P6/mmm TaB2(0001) on P-3m1 SrZn2As2(0001) | ML-r²SCAN+rVV10 with HSE06 band edges (remark: this method failed a lab check) | n-SBH 0.37 eV
tungsten carbide (10-10) deposited on hexagonal cadmium sulfide (11-20) | ML-r²SCAN+rVV10 with HSE06 band edges (remark: this method failed a lab check) | n-SBH 0.18 eV
TaNi3(100) deposited on zinc phosphide (101) | ML-r²SCAN+rVV10 with HSE06 band edges (remark: this method failed a lab check) | n-SBH 0.69 eV
P6/mmm NbAu2(11-20) on Cc Cu2GeSe3(010) | ML-r²SCAN+rVV10 with HSE06 band edges (remark: this method failed a lab check) | n-SBH -0.03 eV
samarium(0001) deposited on tungsten trioxide (001), fit 2 | ML-r²SCAN+rVV10 with HSE06 band edges (remark: this method failed a lab check; 4f levels left out) | n-SBH -0.98 eV
protactinium(101) deposited on zinc-blende boron nitride (100), fit 2 | ML-r²SCAN+rVV10 with HSE06 band edges (remark: this method failed a lab check) | n-SBH 2.65 eV
P63/mmc C(0001) on I4/mmm Ca4As2O(001) | ML-r²SCAN+rVV10 with HSE06 band edges (remark: this method failed a lab check) | n-SBH 1.65 eV
cobalt monoboride (001) deposited on tungsten pentoxide (001) [P2_1/m] | ML-r²SCAN+rVV10 with HSE06 band edges (remark: this method failed a lab check) | n-SBH 0.22 eV
hexagonal niobium nitride (10-10) deposited on silver cobalt oxide (10-10) | ML-r²SCAN+rVV10 with HSE06 band edges (remark: this method failed a lab check) | n-SBH 1.31 eV
PtIn2(111) deposited on Zr3GeO8(101) | ML-r²SCAN+rVV10 with HSE06 band edges (remark: this method failed a lab check) | n-SBH 2.05 eV
platinum silicide (101) deposited on magnesium germanide (111) | ML-r²SCAN+rVV10 with HSE06 band edges (remark: this method failed a lab check) | n-SBH 0.15 eV
titanium(0001) deposited on trigonal lanthanum oxide (0001) | ML-r²SCAN+rVV10 with HSE06 band edges (remark: this method failed a lab check) | n-SBH 0.86 eV
P63/mmc Tl(10-10) on Pm-3m SrTiO3(100) | ML-r²SCAN+rVV10 with HSE06 band edges (remark: this method failed a lab check) | n-SBH 0.25 eV
tantalum diantimonide (10-1) deposited on magnesium oxide (100) | ML-r²SCAN+rVV10 with HSE06 band edges (remark: this method failed a lab check) | n-SBH 4.81 eV
I4/mmm In(001) on R-3m Bi2Te2S(0001) | ML-r²SCAN+rVV10 with HSE06 band edges (remark: this method failed a lab check) | n-SBH -0.82 eV
Pm-3m YPt3(111) on I41/amd TiO2(101) | ML-r²SCAN+rVV10 with HSE06 band edges (remark: this method failed a lab check) | n-SBH 0.17 eV